# Surrogate-model predictions for possibly hypothetical materials (not simulated directly)

According to ML-DFT-r2SCAN, a (10-10) slab of hexagonal InLa6Sn2 [P-62m] has a surface formation energy of 0.80 J/m^2.

According to ML-DFT-r2SCAN, a (110) slab of tetragonal BeCo2Cr3 [P4/mmm] has a surface formation energy of 2.56 J/m^2.